Estimates from a network trained on simulations for real and hypothetical materials (not calculations)

[ML-r2SCAN meta-GGA] Ba₂AlZn₃ intermetallic [Fmmm]: estimated band gap = 0.0 eV
[ML-r2SCAN meta-GGA] AlGaN₂(0001) with a LaCu₂ overlayer: interface energy = 0.4 J/m²
[an ML model of the study of adsorption in HSE06 (starting from r²SCAN's structures)] ordered Hf₀.₅Ti₀.₅Se₂(111) surface [P2/c]: adsorption energy of H2O by HSE06 = -0.8 eV
[ML-r²SCAN+U] Be2GeO4 [P-4], at 300 K: isotopically pure lattice thermal conductivity = 56 W/(m K)
[ML-r2SCAN meta-GGA] α-Ga₂O₃(0001) with a V₃B₂ overlayer: interface energy = -0.9 J/m²
[ML-HSE06 hybrid DFT] bismuth gadolinium iron oxide Bi₂GdFe₃O₉ [P-3m1]: electronic permittivity = 6.4
[ML-r2SCAN meta-GGA] lanthanum nickel oxide La₂NiO₅ [Cm], (010) face: surface energy = 1.1 J/m2
[ML-r2SCAN meta-GGA] dysprosium oxide Dy₂O₃ [R-3c], (10-11) face, from the bulk band edges (remark: 4f levels left out): ionization potential = 5.9 eV
[ML-r2SCAN meta-GGA] Mg6Zn3TeSe6S2 [R-3]: electronic permittivity by r2SCAN = 5.1
[ML-HSE06 with spin–orbit coupling] interface of GaSb₀.₆₈₇₅As₀.₃₁₂₅ with AlP₀.₉₃₇₅As₀.₀₆₂₅ on InP(110) (remark: this method failed a lab check): electron barrier from the first layer into the second = -0.3 eV
[ML-r²SCAN with HSE06's shift] As₃₅Ga₁₆Se₄₉ glass (remark: a learned potential made the glass; this method failed a lab check): estimated Tauc gap = 1.4 eV
[ML-r²SCAN+rVV10 with HSE06 band edges] AgAlS₂(103) with a Mo₃Ge(111) overlayer (remark: this method failed a lab check): electron barrier = 1.4 eV
[an ML model of the study of adsorption in HSE06 (starting from r²SCAN's structures)] ZrPdAu [Pnma], (210) surface: adsorption energy of OH by HSE06 = -1.4 eV
[ML-r2SCAN meta-GGA] Sr3Mg3Zn10Se [P4332], (100) surface: work function = 3.3 eV
[ML-r²SCAN+rVV10] TaC(100)/1L-PdS₂ contact: unrelaxed work of separation = 1.2 J/m²
[ML-r2SCAN meta-GGA] 41.2La₂O₃-34.2Al₂O₃-24.6SiO₂ glass (mol%) (remark: a learned potential made the glass): formation energy = -3.4 eV/atom
[ML-r2SCAN meta-GGA] FeNiAu₂ intermetallic [P4mm] (remark: without LO-TO splitting): highest zone-center phonon = 239 cm-1
[ML-r²SCAN with HSE06 band edges] tin niobium oxide SnNb₂O₆ [C2/c], substitutional Sb on the Sn site (SbSn), under the most favorable growth conditions for the defect (remark: further charges may be stable): formation energy with Fermi level in mid gap = 0.0 eV
[ML-r²SCAN+rVV10] TiO₂(100) (P4₂/mnm) on trigonal GeO₂(10-10), coincidence cell 4 (remark: this method failed a lab check): work of separation = 2.2 J/m²
[ML-r2SCAN meta-GGA] CaMn3Ga2Si6 [P1]: formation energy = -0.2 eV/atom
[ML-r²SCAN with HSE06 band edges] CoSi2 on α-Ga2O3(0001) (remark: this method failed a lab check): electron barrier = 0.6 eV
[ML-r²SCAN+rVV10] C₁₀H₁₂AgN₇O₃ [P-1]: estimated band gap = 2.7 eV
[ML-r2SCAN meta-GGA] barium iridium hydride BaIrH₅ [Pna2₁]: electron effective mass = 1.1 m_e
[ML-r2SCAN meta-GGA] Gd3PoON3H2 [Cmc21], (110) surface: ionization potential = 4.1 eV